ML-r2SCAN+rVV10 predicts that tetragonal HfSiS(001) with a cubic C(100) overlayer (remark: this method failed a lab check) has a W_sep of 1.17 J/m^2.
ML-r2SCAN predicts that one gold and one gallium atom with their lattice sites swapped in Ga5AuRh6 [Cmmm] (charge: 0) has a formation energy of a pair of neighbouring anti-site defects of 0.51 eV.
ML-r2SCAN with HSE06's shift gives AsSbTeSe glass (atomic ratio As:Sb:Te:Se = 17:43:7:33) (remark: a learned potential made the glass; this method failed a lab check) a predicted optical band gap (Tauc) of 0.70 eV.
ML-HSE06 gives interstitial H in CuYO2 [P63/mmc] (remark: further charges may be stable) a (+1/0) level relative to the valence band maximum of 1.49 eV.
ML-r2SCAN0 predicts that Sc2Zr2Ac2Ca3Ge2O17 [Cm] (remark: without LO-TO splitting) has a maximum zone-center phonon frequency (no LO-TO splitting) of 812 cm^-1.
ML-r2SCAN gives V4ThO12 [I41/acd] a formation energy per atom of -2.82 eV/atom.
ML-r2SCAN predicts that Co and Cr on each other's sites in Co2CrAl [Fm-3m] (charge: 0) has a formation energy of a pair of neighbouring anti-site defects of 0.08 eV.
ML-r2SCAN+rVV10 gives the Hf-terminated SrHfO3(010) (orthorhombic perovskite type)–Ta(110) interface (remark: this method failed a lab check) a W_sep of 1.93 J/m^2.
ML-r2SCAN+rVV10 predicts that amorphous Si58Al38Y4 oxynitride with 22% N (remark: a learned potential made the glass) has a gravimetric density of 2.87 g/cm^3.
an ML model of a dielectric-dependent hybrid + spin-orbit coupling gives a NaNbO3/SrHfO3 heterostructure grown on SrSnO3(001) (remark: this method failed a lab check) a CBO (second layer relative to the first layer) of 2.72 eV.
ML-r2SCAN+rVV10 predicts that NiSeTe [P213] has a bulk modulus K of 79 GPa.
ML-r2SCAN gives W4B3 (001) [C2/m] a WF of 4.63 eV.
ML-HSE06 + spin-orbit coupling gives In0.75Ga0.25As/InAs0.4375P0.5625 on InP(001) (remark: this method failed a lab check) a VBO (first layer relative to the second layer) of 0.23 eV.
ML-r2SCAN predicts that Pd5As3 [Amm2] has an intrinsic resistivity at 300 K of 79 μΩ-cm.
ML-r2SCAN predicts that YMnGe [P4/nmm] has an ω_p of 1.16 eV.
ML-r2SCAN predicts that ScAl5O9 [P21/c] has a formation energy per atom of -3.37 eV/atom.